Approximate values from a learned model for possibly hypothetical materials.

| Crystal | Space group | Functional | Result |
|---|---|---|---|
| Ba₈Sb₅Se | I4̄ | ML-r2SCAN+rVV10 | shear modulus 16.2 GPa |
| Y₂RuO₇ (170) | Cmcm | ML-RPBE | RPBE adsorption energy of C 3.00 eV |